These calculated values have been blurred a little, so none is exact.

The electron Schottky barrier for Ni(111) on top of monoclinic tungsten trioxide-type WO3(−101), according to approximate r²SCAN+rVV10 with HSE06 band edges, is about 0.47 eV.
Here the band offset VBM(InAs) − VBM(Al0.25Ga0.75Sb) for InAs/Al0.25Ga0.75Sb on GaSb(001) is given by approximate HSE06 with spin–orbit coupling as about -0.41 eV.
In this work, the binding energy of the complex for p-type limit, E_F = E_v (> 0 is attractive) for Si at the As position adjacent to Si at the As position in zinc-blende gallium arsenide (F-43m, cubic) at the approximate HSE06 level is about 0.40 eV.
For the binding energy of the complex for Al(Ga)^{0} + V(Ga)^{-2} ⇌ (Al(Ga)–V(Ga))^{-2} (> 0 is attractive) of Al at the Ga position adjacent to a Ga-site vacancy in beta-gallium oxide (remark: the host may rearrange around Al_Ga–v_Ga(-2); Al_Ga–v_Ga can rearrange into a lower defect; the host may rearrange around v_Ga(-2); v_Ga can rearrange into a lower defect), approximate PBE0 yields -0.16 eV.
For Sr2GeSe4(100) grown on ScPtSb(110), the band offset CBM(Sr2GeSe4) − CBM(ScPtSb) at the approximate r²SCAN+rVV10 with HSE06 band edges level of theory is about -0.80 eV.
For the segregation energy ΔE_seg vs. bulk for B for Si in plane 1 (site 3, with 3 Co and 2 Si as neighbours) at a contact of amorphous Co0.50Si0.50 on Si, sample 4, the approximate HSE06 (VASP, unrelaxed, k points: 2) value is -0.70 eV.
In this work, the segregation energy ΔE_seg vs. bulk for Sb_Si at the a-Y0.33Si0.67/Si contact (plane 2, site 1, 4 Si neighbours, sample 2) at the approximate r²SCAN (VASP, relaxed) level is -0.68 eV.
System: MoSSe on PtTeS (remark: this method failed a lab check: barrier for holes); functional: approximate r²SCAN+rVV10 with HSE06 band edges; band offset VBM(PtTeS) − VBM(MoSSe): about -0.67 eV.
Approximate r²SCAN (VASP, relaxed) predicts the Φ_Bn shift for wide sample 7 of the contact of amorphous Ti0.50Si0.50 on silicon with Si replaced by B at plane 4, site 8 (4 Si neighbours) to be 0.40 eV.
As for 1L-MoTe2/1L-ZrS3 (remark: this method failed a lab check: barrier for holes), the band offset VBM(ZrS3) − VBM(MoTe2) with approximate r²SCAN+rVV10 with HSE06 band edges comes out at -1.67 eV.
For the binding energy of the complex for neutral pair from neutral constituents (> 0 is attractive) of B on Si's site next to C on Si's site in diamond cubic Si (Fd-3m), approximate HSE06 yields about -0.44 eV.
Approximate r²SCAN predicts the migration barrier in the (0 0 1) plane for In migration by the interstitial mechanism in ZnO (P63mc, wurtzite, charge +3) (remark: r2SCAN's barrier changed by +0.34 eV from the smaller supercell to the larger, so it may not be converged in the cell's size) to be 1.26 eV.
Next is the interface of Si0.5Ge0.5 grown on (001) germanium (remark: the alloy is an ordered stand-in), where approximate HSE06 puts the band offset VBM(Si0.5Ge0.5) − VBM(Ge) at -0.26 eV.
Approximate r²SCAN E_mig along [0 1 0] for Hf migration by the interstitial mechanism in YF3 (Pnma, orthorhombic, charge +2) (remark: At the highest saddle the closed shell isn't the lowest electronic state): 1.32 eV.
In the case of He migration by the interstitial mechanism in LaAlO3 (R-3c, rhombohedral, charge 0), the ΔE_m for 3D migration from approximate HSE06 is 1.25 eV.
Within the approximate r²SCAN approximation, the partitioning energy (bulk GaAs minus bulk Ge) for interstitial oxygen at the interface of GaAs grown on (001)-oriented germanium (1.55×10¹⁴/cm²) (remark: a nearly equal site gives another shift) takes the value 0.54 eV.
